We used a machine-learned model to estimate what the named method would give for every value below; these are not calculations or measurements. Some random noise has been added.

Estimated r2SCAN | the Cr(110)/tetragonal zirconia-type HfO2(101) stack with H at a dose of 5.4e14 cm^-2 between the layers (remark: not checked against measurements) | relaxed film-substrate work of separation | about 1.27 J/m²
Estimated r2SCAN+rVV10 puts the relaxed adhesion energy (work per area to split the interface, minimized over which surface keeps the impurity) for the Ir(111)/ilmenite-type ZnTiO3(0001) junction incorporating Ti at a dose of 4.5e14 cm^-2 (remark: this method failed a lab check: a work of adhesion's change between two substrates) at 3.6 J/m2.
[estimated r2SCAN] The relaxed work of separation (impurity left on the energetically preferred surface) for K(110) on calcium hexaboride-type LaB6(111) with 13.4 atoms of B per square nanometre between them (remark: not checked against measurements) is 1.52 J/m².
The estimated r2SCAN value of the relaxed separation work (lower of the values for leaving the impurity on the film or on the substrate) for Tl(0001) bonded to ζ-Fe2N-type Mo2C(110) with C at an areal density of 5.9 nm^-2 in between (remark: not checked against measurements) is 0.71 J/m².
If you need the interfacial work of separation for an overlayer of Ir(001) on rock salt-type NaF(001) with an amount of O equivalent to 0.62 ML at the buried interface (remark: this method failed a lab check: a work of adhesion's change between two substrates), estimated r2SCAN+rVV10 gives about 0.6 J/m2.
Estimated r2SCAN predicts the relaxed interfacial work of separation for Rh(111) bonded to LiF(110) (rock salt structure) with an amount of C equivalent to 3/4 ML in between (remark: not checked against measurements) to be 0.33 J/m².
Question: For Cr(110) deposited over an amount of H equivalent to 0.71 ML on LiTaO3(10-10) (lithium niobate structure) (remark: this method failed a lab check: a work of adhesion's change between two substrates), what is the relaxed work of separation (cost per unit area of detaching the film, with the impurity on the more favourable face) in estimated r2SCAN+rVV10? Answer: 0.8 J/m².
